# ML estimates for possibly hypothetical materials (not calculations)

Calculations on CaAuGa2 [Cmcm] with ML-r2SCAN meta-GGA yield a stiffness coefficient c44 of 47.6 GPa.

Calculations on CrGa2Sb2 [#72] with ML-r2SCAN meta-GGA yield a stiffness coefficient c44 of 56.1 GPa.

Calculations on ScAl3Cu9Ge3As6O36 [#2] with ML-r2SCAN meta-GGA yield a stiffness coefficient c44 of 69.1 GPa.

Calculations on ZrScS [#71] with ML-r2SCAN meta-GGA yield a stiffness coefficient c44 of 47.4 GPa.

With ML-r2SCAN meta-GGA, we obtain for BaReAsF [P4/nmm] a stiffness coefficient c44 of 43.5 GPa.

Calculations on BiVRhO6 [#149] with ML-r²SCAN+U yield a stiffness coefficient c44 of 78.1 GPa.

With ML-r2SCAN meta-GGA, we obtain for BaZr6Al11Ni4Au6 [#38] a stiffness coefficient c44 of 60.1 GPa.

Calculations on Zr3Co3N [#227] with ML-r2SCAN meta-GGA yield a stiffness coefficient c44 of 79.7 GPa.

Calculations on Cr2FeTeO6 [P1] with ML-r²SCAN+U yield a stiffness coefficient c44 of 66.4 GPa.

Calculations on ZnSiF6 [#148] with ML-r2SCAN meta-GGA yield a stiffness coefficient c44 of 56.7 GPa.

With ML-r2SCAN meta-GGA, we obtain for Zn10Rh10Se3 [#58] a stiffness coefficient c44 of 62.1 GPa.

With ML-r2SCAN meta-GGA, we obtain for ZnPtSb [#216] a stiffness coefficient c44 of 27.0 GPa.